In place of calculations or measurements, all entries below give a machine-learned model's estimate of what the named method would yield. Some random noise has been added.

Evaluating the binding energy (positive if they attract) (between neutral defects) for the Pt–Be complex ($\mathrm{Pt_{Sr}}$–$\mathrm{Be_{Sr}}$) in tetragonal strontium titanium oxide with surrogate HSE06 hybrid DFT gives 0.37 eV.
Method: surrogate r2SCAN meta-GGA; property: segregation energy (final minus initial energy as the dopant leaves the semiconductor interior for the best interface site); structure: boron on a host lattice site in the interfacial region of ScGe/Si(001) (remark: an idealized interface); value: -0.8 eV.
Question: For the vacancy-dopant cluster Te3V in diamond-cubic Ge (Fd-3m) after capturing the zinc interstitial, what is the interstitial binding energy (relative to the existing neutral cluster and a distant neutral interstitial, positive if bound) in surrogate HSE06 hybrid DFT? Answer: 2.49 eV.
Here the binding energy for neutral defects (positive if bound) for the (Co(i)–Ru(i)) defect complex in zinc blende GeSi (F-43m, #216, an ordered alloy) is given by surrogate HSE06 hybrid DFT as 0.9 eV.
With exchange and correlation described by surrogate HSE06 hybrid DFT, the stepwise interstitial binding energy for the defect in diamond-cubic germanium (No. 227) made by adding an interstitial zirconium atom to the vacancy-centred Se4V cluster (remark: all defects neutral) is 2.30 eV.
Surrogate HSE06 hybrid DFT binding energy of the complex (neutral defects, positive means attraction) for a S interstitial adjacent to a W interstitial in zinc-blende SiGe (F-43m, atomically ordered alloy): about 0.75 eV.
Property: relaxed separation energy per unit area; system: CoAl(110) bonded to Ta-terminated TaN(101̄1) (tungsten carbide type) with a sheet density of 7.8e14 nitrogen atoms per cm² in between (remark: not checked against measurements); surrogate r2SCAN meta-GGA value: about 3.02 J m-2.
Modelling a pair made of an interstitial H atom and an interstitial Ru atom in zinc blende SiGe (an ordered alloy) with surrogate HSE06 hybrid DFT, one finds that the association energy for neutral pair from neutral constituents (energy released on pairing) is 1.5 eV.
